Formula, Space group, System, Theory, ω at 90% κ_ph accumulation [cm-1]
orthorhombic Na2Mn2GeBi2S8, Cmmm, 300 K, ML-r²SCAN, 114
orthorhombic Sm2OTe2, Ibam, 300 K, ML-r2SCAN+rVV10, 151
MnGeSeO6, P-31c, at 300 K, ML-r2SCAN+U, 229
monoclinic K5PF11, P21, 300 K, ML-r²SCAN, 143
monoclinic Li2SrMgAs2O8, C2/c, 300 K, ML-r²SCAN, 201
orthorhombic Al5As3Se3, Pmm2, 300 K, ML-r²SCAN, 118
Zn4Sb2Te3, P-4, at 300 K, ML-r2SCAN+rVV10, 61
monoclinic GaNdSrO4, P21/c, 300 K, ML-r²SCAN, 172
rhombohedral Al4HgP4Se, R3m, 300 K, ML-r²SCAN, 230
tetragonal InZn2CuSe4, I-42m, 300 K, ML-r²SCAN, 75
monoclinic W3ZnMg2Ca6O18, P21, 300 K, ML-r²SCAN, 189
trigonal Sn3SiO8, P3221, 300 K, ML-r²SCAN, 134
orthorhombic Ga2InCrSe4S2, Amm2, 300 K, ML-r²SCAN, 90
monoclinic Ca12Sr8Ba5Se25, P21, 300 K, ML-r2SCAN+rVV10, 102
monoclinic Mg3CaSi4Se12, C2, 300 K, ML-r²SCAN, 94
rhombohedral MnNaK3Cl6, R-3c, 300 K, ML-r2SCAN+U+rVV10, 123